Estimates, from a fitted model

# ML-estimated formation energy [eV/atom]; ML-estimated Debye characteristic temperature [kelvins]; ML-estimated thermal conductivity [W/(m K)]; ML-estimated average atomic volume [Å³]
LiCeCl4: -2.53 244 1.13 24.3
Ag4O3: -0.12 186 1.71 15.14
Na2PbBr6: -1.18 127 0.52 32.0
RbAg [Pbam]: 0.04 117 11.7 39.3
YbGe2: -0.61 261 14.2 20.8
Li17Ge4 [F-43m]: -0.33 408 3.20 16.01
B3F8: -2.98 223 4.13 13.43
Cr2Bi [P4/nmm]: 0.12 221 6.3 18.43
BaZnGe3O8: -2.22 353 2.09 14.77
Te3As4: -0.06 204 1.12 26.1
Ni2TiAu: -0.40 320 29.2 13.32
Ho2W4O11: -2.65 398 3.95 12.22
TiSn [P4/nmm]: -0.42 321 5.3 20.2
hexagonal DyH3: -0.63 426 6.3 9.62
Cs3P: -0.39 108 0.492 43.2
ZrI4 [C2/c]: -1.01 113 0.76 41.1
GdPd2: -0.86 233 16.8 18.41
TeAl3: -0.23 287 28.7 22.6
BaH2Br2O: -1.83 187 0.92 20.5
Sb3O8: -1.43 498 15.4 11.26
Ta2O: -1.38 373 17.4 13.70
Cr0.7Ba0.3N0.97: -0.80 468 6.4 12.73
ReH4S4N [Pnma]: -0.26 201 2.22 16.28
NiZnTlF7: -2.18 301 1.76 12.78
Cs2Se: -1.32 114 0.78 44.1
CsF2: -2.02 143 0.94 22.9
LiPrO2: -3.10 411 2.38 12.90
OsCl4: -0.57 147 2.61 24.5
La2Ge3N6: -0.83 460 6.4 14.19
BeCO3: -2.16 723 9.2 8.94
Zr5K3: 0.10 177 16.8 35.7
LaV0.94P0.06O2.968: -3.27 457 3.80 12.04